Estimated by a model fitted to DFT

ML-HSE06 predicts that the (K(i) + Ni(i)) complex in c-silicon has a binding energy (positive if they attract) (between neutral defects) of 0.04 eV.
estimated HSE06 predicts that the (Mg(Ga) + Cl(i)) complex in zinc-blende gallium(III) phosphide (remark: shallow levels aren't counted) has a transition level below conduction band (0/-1) of 0.72 eV.
ML-HSE06 predicts that the (Bi(Ge) + V(Ge)) complex in diamond-cubic germanium (space group Fd-3m) has a binding energy (positive if they attract) (Fermi level at mid-gap) of 1.48 eV.
ML-estimated HSE06 predicts that the (Fe(Al) + N(O)) complex in alpha-aluminium oxide has a binding energy (positive if they attract) (Fe_Al(-2) + N_O(-1) → Fe_Al–N_O(-3)) of -1.04 eV.
ML-predicted HSE06 gives As migration by the interstitial mechanism in LiTaO3 (space group R3c) (rhombohedral, charge +5) a migration barrier of 2.93 eV.
estimated HSE06 gives the (Al(Mo) + Nb(Mo)) complex in molybdenite (molybdenum(IV) sulfide) (space group P63/mmc) a binding energy (positive if they attract) (Al_Mo(-1) + Nb_Mo(-1) + h⁺ → Al_Mo–Nb_Mo(-1)) of -0.09 eV.
ML-estimated r²SCAN gives As interstitial migration in zinc-blende ZnTe (space group F-43m) (q=-1) a migration barrier of 0.69 eV.
ML-r²SCAN gives Cd interstitial migration in β-silicon nitride (space group P63/m) (q=0) a migration barrier of 0.12 eV.
ML-predicted HSE06 gives the (Fe(In) + Si(In)) complex in CuAu-I ordered InGaAs2 (space group P-4m2) (long-range-ordered alloy) (remark: shallow levels aren't counted) a transition level above valence band (+1/0) of 0.13 eV.
estimated HSE06 predicts that the (Ca(In) + Si(In)) complex in bixbyite indium sesquioxide (remark: shallow levels aren't counted) has a transition level above valence band (+1/0) of 0.7 eV.
ML-predicted HSE06 gives Cu on O's site next to In on Cu's site in Cu2O (space group Pn-3m) (remark: shallow levels aren't counted) a transition level below conduction band (+2/+1) of 1.52 eV.
ML-HSE06 gives Sn on In's site next to W on In's site in zinc-blende InP (space group F-43m) a binding energy (positive if they attract) (Sn_In(+1) + W_In(+3) → Sn_In–W_In(+4)) of -0.93 eV.